formula & space group & case & theory & remark & result \\
\hline
HgZn4Se5 & R3m & - & ML-r2SCAN+rVV10 & - & electron effective mass m* 0.103 m_e \\
amorphous (Al2O3)0.383(HfO2)0.438(P2O5)0.18 & - & - & ML-r2SCAN+rVV10 & a learned potential made the glass & ρ 4.79 g/cm3 \\
Ga0.125In0.875As/In0.0625Al0.1875Ga0.75Sb heterojunction on GaSb(001) & - & - & ML-HSE06+SOC & this method failed a lab check & ΔEc (In0.0625Al0.1875Ga0.75Sb relative to In0.875Ga0.125As) 1.02 eV \\
K2O & Pn-3m & (221) surface, from the bulk band edges & ML-r²SCAN & - & valence band maximum below the vacuum level 1.79 eV \\
C16H16I2O14Zn2 & C2 & - & ML-r2SCAN+rVV10 & - & estimated Eg 3.17 eV \\
AlW7 & Im-3m & (110) surface & ML-RPBE & - & DFT (RPBE) adsorption energy for S* -2.66 eV \\
Si(110) covered by Ag3Sb, with segregated As & - & - & ML-r2SCAN with HSE06 band edges & this method failed a lab check & n-type barrier height 0.47 eV \\
ordered Cd0.75Zn0.25Te & P-43m & Ti_Zn & ML-HSE06 & further charges may be stable & (+/0) level relative to the valence band maximum 0.90 eV \\
amorphous Sb19Te69S12 & - & - & ML-r2SCAN+D3 & a learned potential made the glass & estimated electronic band gap ignoring tail states 0.89 eV \\
H-terminated diamond(100) covered by NbIr & - & - & ML-r²SCAN & - & interfacial energy γ 2.71 J m-2 \\
amorphous Si21Te61Se18 & - & - & ML-r2SCAN+D3 & a learned potential made the glass & formation energy per atom (ΔEf) -0.05 eV atom⁻¹ \\
Ag14Cl23Rb7RuTe8 & P1 & - & ML-r2SCAN+rVV10 & - & compression modulus 21.6 GPa \\